Rough figures, taken from calculations and perturbed at random.

Question: For a defect pair of C substituting for O and Sn substituting for Hf in monoclinic HfO2 (remark: some electrons of C_O–Sn_Hf(-4) may be the host's own), what is the binding energy (positive if they attract) (C_O(-2) + Sn_Hf(-2) → C_O–Sn_Hf(-4)) in approximate PBE0? Answer: -1.0 eV.
System: a defect pair of N substituting for P and Te substituting for P in GaP; functional: approximate HSE06; binding energy (positive if they attract) (Fermi level at the valence band's top): about 0.5 eV.
Approximate HSE06 | a defect pair of La substituting for Hf and Ti substituting for Hf in zircon-type HfSiO4 | binding energy (positive if they attract) (La_Hf(-1) + Ti_Hf(-2) → La_Hf–Ti_Hf(-3)) | about -0.45 eV
The approximate HSE06 value of the binding energy (positive if they attract) (Se_Si(0) + Se_Si(0) → Se_Si–Se_Si(0)) for Se on Si's site next to Se on Si's site in diamond cubic Si (Fd-3m) is 1.94 eV.
Note that the approximate HSE06 binding energy (positive if they attract) (La_Zr(-1) + H_i(-1) → La_Zr–H_i(-2)) for a defect pair of La substituting for Zr and H at an interstitial site in ZrHfO4 (Pc, No. 7, ordered alloy structure) is 0.4 eV.
The approximate HSE06 prediction for the binding energy (positive if they attract) (Fermi level at the conduction band's bottom) of a defect pair of H at an interstitial site and H at an interstitial site in ZnO is about 0.18 eV.
Note that the approximate PBE0 binding energy (positive if they attract) (Sc_Hf(-1) + Si_Hf(+1) → Sc_Hf–Si_Hf(0)) for a defect pair of Sc substituting for Hf and Si substituting for Hf in ferroelectric orthorhombic HfO2 is 0.75 eV.
For the binding energy (positive if they attract) (C_N(+1) + Si_Al(+1) → C_N–Si_Al(+2)) for a defect pair of C substituting for N and Si substituting for Al in AlN, the approximate HSE06 value is about -0.27 eV.
The binding energy (positive if they attract) (Cd_In(-1) + Mg_In(-1) → Cd_In–Mg_In(-2)) for Cd on In's site next to Mg on In's site in zinc-blende InP (F-43m), according to approximate HSE06, is -0.47 eV.
The binding energy (positive if they attract) (Fermi level at the conduction band's bottom) for Ga on Si's site next to Se on Si's site in diamond cubic Si (Fd-3m), according to approximate HSE06, is about 0.47 eV.
Based on approximate r2SCAN, the binding energy (positive if they attract) (P_N(0) + v_N(+1) → P_N–v_N(+1)) for a defect pair of P substituting for N and the N vacancy in GaN is estimated at about -0.32 eV.
Applied to In on Ga's site next to a vacancy of Ga in β-Ga2O3 (C2/m) (remark: In_Ga–v_Ga(+1) can rearrange into a lower defect; In_Ga–v_Ga can rearrange into a lower defect; the host may rearrange around In_Ga–v_Ga(+1); v_Ga(+1) can rearrange into a lower defect; the host may rearrange around v_Ga(+1); v_Ga can rearrange into a lower defect), approximate r2SCAN gives the binding energy (positive if they attract) (In_Ga(0) + v_Ga(+1) → In_Ga–v_Ga(+1)) as -0.65 eV.
In this work, the binding energy (positive if they attract) (Ga_Zn(+1) + Li_Zn(0) → Ga_Zn–Li_Zn(+1)) for a defect pair of Ga on the Zn site and Li substituting for Zn in ZnGaInO4 (P2/m, No. 10, ordered alloy structure) at the approximate HSE06 level is about 0.2 eV.
The approximate HSE06 value of the binding energy (positive if they attract) (P_C(+1) + P_Si(+1) → P_C–P_Si(+2)) for a defect pair of P substituting for C and P substituting for Si in 4H-SiC is 0.1 eV.
Estimated binding energy (positive if they attract) (C_S(-1) + C_S(0) → C_S–C_S(-1)) for a defect pair of C substituting for S and C substituting for S in 2H-WS2 (P63/mmc, No. 194) (approximate HSE06): about 1.0 eV.
In the case of B on Si's site next to B on Si's site in Si2N2O (Cmc21), the binding energy (positive if they attract) (B_Si(-1) + B_Si(0) → B_Si–B_Si(-1)) from approximate PBE0 is about 0.6 eV.
